1. trigonal Er6ScTi3NbS17 (space group No. 156): ML-r²SCAN+rVV10 bulk modulus K 71 GPa
2. cubic AgTi4S8 (space group No. 216), (Ti_Ag + Ag_Ti) defect complex, charge: 0: ML-r²SCAN E_f (close antisite pair) 1.2 eV